At the ML-r2SCAN+U level, CoTiTa2O8 (Immm) shows an elastic tensor component C33 of 422 GPa.
At the ML-DFT (r2SCAN) level, Y7(HPO4)4(PO4)2 (P-1) shows an elastic tensor component C33 of 167 GPa.
At the ML-DFT (r2SCAN) level, Sc2TaZr2B6 (P4/mmm) shows an elastic tensor component C33 of 331 GPa.
According to ML-r2SCAN+rVV10, B(NH3)Br3 (P-1) has an elastic tensor component C33 of 19 GPa.
At the ML-DFT (r2SCAN) level, Li3La8CuGe16Pt12 (I-4m2) shows an elastic tensor component C33 of 175 GPa.
At the ML-DFT (r2SCAN) level, Cu2InAlO4 (P-3m1) shows an elastic tensor component C33 of 410 GPa.
At the ML-DFT (r2SCAN) level, Ca3Zn3Al (C2/m) shows an elastic tensor component C33 of 67 GPa.
According to ML-DFT (r2SCAN), SrAu8Sb3 (R3m) has an elastic tensor component C33 of 129 GPa.
At the ML-DFT (r2SCAN) level, BaNi2Ga2 (P21/c) shows an elastic tensor component C33 of 109 GPa.
According to ML-DFT (r2SCAN), CaScNi2Ga2 (P-3m1) has an elastic tensor component C33 of 79 GPa.
At the ML-DFT (r2SCAN) level, Sr5In6 (Cmmm) shows an elastic tensor component C33 of 54 GPa.
At the ML-DFT (r2SCAN) level, Co5Rh2Pt (I4/mmm) shows an elastic tensor component C33 of 282 GPa.
According to ML-r2SCAN+rVV10 and r2SCAN, Ag2CdHfTe4 (C2221) has an elastic tensor component C33 of 47 GPa.
According to ML-DFT (r2SCAN), Cs2CdF4 (I4/mmm) has an elastic tensor component C33 of 61 GPa.
According to ML-DFT (r2SCAN), Ir5PdAl6 (Cmmm) has an elastic tensor component C33 of 316 GPa.
According to ML-r2SCAN+rVV10, GeTi2Se6 (C2/m) has an elastic tensor component C33 of 78 GPa.
According to ML-DFT (r2SCAN), Sr2YCu2AlO7 (Ima2) has an elastic tensor component C33 of 269 GPa.
According to ML-r2SCAN+U, TiV5(NbO4)6 (P1) has an elastic tensor component C33 of 283 GPa.
At the ML-r2SCAN+rVV10 and r2SCAN level, Sn2H2S4Pb (P212121) shows an elastic tensor component C33 of 41 GPa.
At the ML-DFT (r2SCAN) level, Ti3MoC2 (P4/mmm) shows an elastic tensor component C33 of 397 GPa.
According to ML-DFT (r2SCAN), Co2Ge2O7 (C2/m) has an elastic tensor component C33 of 263 GPa.
At the ML-DFT (r2SCAN) level, La2RhIrSn4 (Amm2) shows an elastic tensor component C33 of 137 GPa.
According to ML-DFT (r2SCAN), Cu3Co4 (R3) has an elastic tensor component C33 of 328 GPa.
According to ML-DFT (r2SCAN), PdZr2Fe9 (R-3m) has an elastic tensor component C33 of 274 GPa.
According to ML-r2SCAN+rVV10, C2H10I2N4OS2 (P2/c) has an elastic tensor component C33 of 24 GPa.
According to ML-DFT (r2SCAN), Sc3Ti3Zn2Ag2Pt6 (P21/c) has an elastic tensor component C33 of 217 GPa.
According to ML-DFT (r2SCAN), Y2Se (C2/m) has an elastic tensor component C33 of 106 GPa.
At the ML-DFT (r2SCAN) level, Hf2RhZn (P42/m) shows an elastic tensor component C33 of 207 GPa.
At the ML-DFT (r2SCAN) level, Sr5Y8B2O20 (I-42d) shows an elastic tensor component C33 of 236 GPa.
According to ML-DFT (r2SCAN), Nb14Al9Cr27B4C3 (P4/mbm) has an elastic tensor component C33 of 292 GPa.
According to ML-DFT (r2SCAN), Ba2Ag3Ga4Al (R-3m) has an elastic tensor component C33 of 80 GPa.
At the ML-r2SCAN+rVV10 and r2SCAN level, Mg3Te2Se (Cc) shows an elastic tensor component C33 of 65 GPa.